These calculated values have been blurred a little, so none is exact

approximate HSE06 hybrid DFT predicts that interstitial N in monoclinic HfO₂ (remark: N_i can rearrange into a lower defect) has a transition level ε(0/1−) measured from the VBM of 2.66 eV.